ML estimates for possibly hypothetical materials:

## AuRh3 (112) surface [I4/mmm]
ML-r2SCAN results
E_vac − EF: 5.15 eV

## Bi2CaSn2 (01-18) surface [R-3m]
ML-r2SCAN results
E_vac − EF: 3.85 eV

## LaRh2S2 [I4/mmm], (103) surface
ML-r2SCAN results
E_vac − EF: 3.91 eV

## ScMg2 [P63/mmc], (10-11) surface
ML-r2SCAN results
E_vac − EF: 3.59 eV

## Ti4MnRh [P4/mmm], (001) surface
ML-r2SCAN results
E_vac − EF: 3.69 eV

## Ca3N9Pd2 (101) surface [I-4]
ML-r2SCAN results
E_vac − EF: 3.36 eV

## Bi2Co3La3Sb2 (11-20) surface [R3m]
ML-r2SCAN+rVV10 results
E_vac − EF: 3.53 eV

## Ta2Fe2C3 [C2/m], (31-1) surface
ML-r2SCAN results
E_vac − EF: 4.08 eV